Learned estimates of DFT results (not calculations):

formula, space group, theory, r²SCAN bandgap including SOC [eV]
PbSnIrO6, "P312, #149", ML-r²SCAN+SOC, 0.2
NH4KCl2, "I41/amd, #141", ML-r²SCAN+SOC, 5.6
LaHfSbO5, Pm, ML-r²SCAN+SOC, 2.7
Cs2SnSe2O, C2/m, ML-r²SCAN+SOC, 2.6
K3In2BSe6, "C2, #5", ML-r²SCAN+SOC, 2.2
La2NpTl2H4Br8, "C2, #5", ML-r²SCAN+SOC, 1.4
Cs2SnGeBr6, "R3, #146", ML-r²SCAN+SOC, 1.2
C5H8Mg2N4, Pna21, ML-r²SCAN+SOC, 4.6